Cr3Al2C (P4132), (110) surface
functional: ML-r2SCAN
surface energy: 2.04 J m-2

Nb₄Fe₄Ge₃Si₄ (I4/mmm)
functional: ML-r2SCAN
elastic shear modulus: 115 GPa

Fe(110) on Sr-ended SrVO3(001) (cubic perovskite structure)
functional: ML-r²SCAN+rVV10
remark: this method failed a lab check
work of separation (WoS): 1.31 J m-2

Mo₂BC (molybdenum boron carbide) (Cmcm), (021) surface plane
functional: an ML model of the study of adsorption in HSE06 (starting from r²SCAN's structures)
E_ads(H) from HSE06: -0.58 eV